Estimates, from a fitted model

# ML-estimated band gap [eV]
Bi0.46Sb1.54Se2.57S0.43 is 1.0
rhombohedral LiHoTe₃O₈ [R3̄, no. 148] is 3.8
Na₃Sr₃AlAs₄ (sodium strontium aluminum arsenide) is 1.5
hexagonal Cd₀.₈Zn₀.₂S₀.₅Se₀.₅ [P6₃mc, no. 186] is 2.2
Y2HgS4 is 2.0
Nd2CaMnO6 is 2.1
Na4.55Fe0.45TeO6 is 2.6
CH₆NSnI₂.₉₂Cl₀.₀₈ is 1.2
monoclinic MgSnS₂ (magnesium tin sulfide) [P2₁/c, no. 14] is 1.9
DyScSe3 [Pnma] is 1.3
CuSbPbS₁.₆₆Se₁.₃₄ is 1.0
Al₃.₉Co₀.₁SnC₄ (aluminum cobalt tin carbide) is 1.8
Cu2.655Ag0.295SbSe4 is 0.37
CuO₂.₂₅N₀.₇₅ is 2.6
Na₂In₂SnTe₆ (sodium indium tin telluride) is 1.2
K0.992Tm0.1Lu0.996Gd0.03S2 is 3.9